Learned estimates of DFT results for known or invented materials (not first-principles results):

When trigonal O₁₀SnTa₂Te [P31m, No. 157] is calculated with ML-DFT-HSE06, the predicted band gap is 4.04 eV.
When tetragonal O₆SnTi₂ [P4₂/mnm, No. 136] (300 K) is calculated with ML-r2SCAN+U, the isotopically pure lattice thermal conductivity is 7.1 W/(m K).
When monoclinic HfLi₁₈O₁₈Si₂ [C2/c, No. 15] is calculated with ML-DFT-HSE06, the predicted band gap is 5.52 eV.
We ran ML-DFT-HSE06 on trigonal CsO₆SbTe [P312, No. 149] and found that its predicted band gap is 4.61 eV.